Estimates for ideal, clean interfaces

P-6m2 TaN(11-20) on a C2/c BiO2(111) substrate; estimated r2SCAN+rVV10 (remark: this method failed a lab check: work of separation); work of separation: 6.06 J m-2
I4/mmm WSi2(001) on an Im-3m Nb(110) substrate; estimated r2SCAN+rVV10; work of separation: 4.63 J m-2
Al(111) on ZrC(001) (rock salt structure); estimated r2SCAN+rVV10 (remark: this method has passed no lab check, and failed one on pairs that react); work of separation: 2.18 J m-2
I41/a SrWO4(001) on a F-43m ZnSe(100) substrate; estimated r2SCAN+rVV10; work of separation: 0.76 J m-2
Ce(111)/PtSi(111) (MnP structure) stack; estimated r2SCAN+rVV10 (remark: this method has passed no lab check, and failed one on pairs that react); work of separation: 3.2 J m-2
Ag(001)/NaTaO3(010) (orthorhombic perovskite structure) stack; estimated r2SCAN+rVV10 (remark: this method failed a lab check: a work of adhesion's change between two substrates); work of separation: 0.57 J m-2
Cmcm TiSi2(010) on P63/mmc AuSn(10-10); estimated r2SCAN+rVV10; work of separation: 2.18 J m-2
Fm-3m KBr(110) on a Fm-3m SnTe(110) substrate; estimated r2SCAN+rVV10; work of separation: 0.45 J m-2